1. NpPa6N12 (R-3): ML-r2SCAN meta-GGA hole effective mass m_h* 5.3 m0
2. Sb2As2Te5S (R3m): ML-HSE06 with spin-orbit coupling where it matters, averaged at 300 K, over all directions ⟨m_h*⟩ (HSE06) 0.205 m0